| Formula | Space group | System | Theory | Remark | Result |
|---|---|---|---|---|---|
| Zr3Cu4Si2/Ga2AsP (110) Schottky junction | - | - | ML-DFT-r2SCAN | - | interface energy 0.39 J/m² |
| Cr2AgPbF9 | P-31c | at 300 K | ML-r2SCAN+U | - | isotopically pure lattice thermal conductivity 1.04 W/(m K) |
| Co4ThLaB4 | P4/mmm | - | ML-r2SCAN+rVV10 | - | bulk modulus 158 GPa |
| R-3m NaHoS2(0001) on P-3m1 MgAl2C2(10-11) | - | - | ML-r2SCAN+rVV10 with HSE06 band edges | 4f levels left out | valence offset (film less substrate) -1.72 eV |
| Sc4CSe | C2/c | - | ML-DFT-r2SCAN | - | formation energy -0.85 eV per atom |
| lithium telluride (110)/indium antimonide (110) interface | - | - | ML-r2SCAN+rVV10 | this method failed a lab check | work of separation 0.75 J/m² |
| In0.1875Al0.0625Ga0.75As/In0.3125Al0.6875As0.625P0.375 heterostructure, (110) orientation, at the in-plane lattice constant of Ge | - | - | ML-HSE06 with spin–orbit coupling | this method failed a lab check | hole barrier from the first layer into the second 0.52 eV |
| P63/mmc Co(0001) on R-3m CsICl2(12-32) | - | - | ML-r2SCAN+rVV10 | this method failed a lab check | work of separation 1.28 J/m² |
| HfTe8P7Pb2Cl7 | P-4 | - | ML-r2SCAN+rVV10 | - | estimated band gap 1.56 eV |
| C12H9HgBr2N3 | P-1 | - | ML-DFT-HSE06 | - | estimated band gap 2.99 eV |
| Al4GeO8 | P-4m2 | interstitial Mg atom (Mg_{i}) | ML-r2SCAN with HSE06 band edges | further charges may be stable | transition level above valence band (+1/0) 4.93 eV |
| Bi4In2Zn2V3O17 | P21 | - | ML-DFT-HSE06 | - | electronic permittivity 5.08 |